Hf2Y3InN6 (Pmm2)
functional: ML-DFT-r2SCAN
ħω_p: 2.0 eV

(TeO2)0.51(SiO2)0.32(ZrO2)0.12(ZnO)0.05 glass
functional: ML-r2SCAN+rVV10
remark: a learned potential made the glass
per-atom formation energy: -2.0 eV/atom

Fe2Cu3NiPdO9 (Pc), (010)-oriented surface, from the bulk band edges
functional: ML-r2SCAN+U
ionization potential (IP): 5.9 eV

film of Ag(001) on BaF2(111)
functional: ML-r2SCAN+rVV10 with HSE06 band edges
n-type Schottky barrier height: 3.4 eV

BaNa4Se2S (I4122)
functional: an ML model of an optimally tuned hybrid with spin-orbit coupling
estimated band gap: 4.1 eV

PtAl2/Si(111) interface, with interfacial Ca
functional: ML-r2SCAN with HSE06 band edges
remark: this method failed a lab check
n-type Schottky barrier height: 0.6 eV

Ge47Si21As13Te19 glass (at.%)
functional: ML-DFT-HSE06
remark: a learned potential made the glass
estimated band gap excluding tail states: 1.5 eV

FeIrAl2 intermetallic (P21), neutral vacancy on the Ir sublattice (V(Ir)), iridium-rich environment
functional: ML-DFT-r2SCAN
E_form: 2.5 eV

VTe2 contact to 1L-HfSe2
functional: ML-r2SCAN+rVV10 with HSE06 band edges
remark: this method failed a lab check
n-type Schottky barrier height: 0.3 eV

Fe(110) contact to 1L-phosphorene
functional: ML-r2SCAN+rVV10 with HSE06 band edges
remark: this method failed a lab check
n-type Schottky barrier height: 0.6 eV

Sb2SeS2 bilayer
functional: ML-r2SCAN+rVV10
remark: this method failed a lab check
work of adhesion: 0.29 J m⁻²

cobalt tungsten carbide (Co5WC6) (C2/m), (10-1)-oriented surface
functional: ML-DFT-r2SCAN
work function Φ: 4.7 eV